| formula | space group | case | method | ionization energy [eV] |
|---|---|---|---|---|
| GaSiP₃ | No. 62 | (001)-oriented surface, from the bulk band edges | ML-HSE06 | 5.09 |
| Ga₇AlAs₈ | No. 216 | (110)-oriented surface, from the bulk band edges | ML-HSE06 | 5.37 |
| MgIn₄P₄Te | No. 1 | (010)-oriented surface, from the bulk band edges | ML-HSE06 | 5.59 |
| Ni2ScOsO6 | P21/c | (011) surface, from the bulk band edges | ML-HSE06 | 5.62 |
| Cu₂CdGeS₂Se₂ | No. 5 | (110)-oriented surface, from the bulk band edges | ML-r2SCAN+rVV10 | 5.21 |
| Ba4P2O | I4/mmm | (103) surface, from the bulk band edges | ML-HSE06 | 1.96 |
| Ba₂V₂BiAuO₁₀ | No. 146 | (11-26)-oriented surface, from the bulk band edges | ML-HSE06 | 6.98 |
| BeO (beryllia) | No. 29 | (010)-oriented surface, from the bulk band edges | ML-r2SCAN+rVV10 | 7.69 |
| BiInS | C2/m | (100) surface, from the bulk band edges | ML-r2SCAN+rVV10 | 4.83 |
| CeMn₂Ge₃O₁₂ | No. 9 | (010)-oriented surface, from the bulk band edges | ML-r2SCAN | 7.79 |
| YGaO3 | R-3 | (01-12) surface, from the bulk band edges | ML-r2SCAN | 5.74 |
| beta-BaCu₄S₃ | - | (010)-oriented surface, from the bulk band edges | ML-r2SCAN | 2.57 |
| ZnBi₂(SeO₃)₄ | No. 13 | (10-2)-oriented surface, from the bulk band edges | ML-r2SCAN+U | 6.61 |
| CaGeSnO₅ | No. 15 | (100)-oriented surface, from the bulk band edges | ML-r2SCAN | 7.35 |
| CsNaS | No. 129 | (001)-oriented surface, from the bulk band edges | ML-HSE06 | 3.07 |
| Mn4NbMo3O16 | P-1 | (010) surface, from the bulk band edges | ML-HSE06 | 6.57 |
| Cs₂AgCl₃ | No. 62 | (101)-oriented surface, from the bulk band edges | ML-HSE06 | 6.02 |
| Ni₃AgBiP₈S₂₄ | No. 82 | (100)-oriented surface, from the bulk band edges | ML-HSE06 | 6.52 |
| Sr₃CaGe₂ | No. 72 | (121)-oriented surface, from the bulk band edges | ML-r2SCAN | 2.42 |
| NaSrAsS₄ | No. 62 | (120)-oriented surface, from the bulk band edges | ML-HSE06 | 6.17 |
| MgHgTe₂ | No. 160 | (11-20)-oriented surface, from the bulk band edges | ML-HSE06 | 5.62 |
| Ga₂Cu₁₂Sn₅O₁₇ | No. 176 | (21-30)-oriented surface, from the bulk band edges | ML-r2SCAN | 4.82 |
| AlVS4 | P-1 | (01-1) surface, from the bulk band edges | ML-HSE06 | 7.06 |
| Ni₂O₂(TeO₃) | No. 14 | (100)-oriented surface, from the bulk band edges | ML-r2SCAN+U | 6.75 |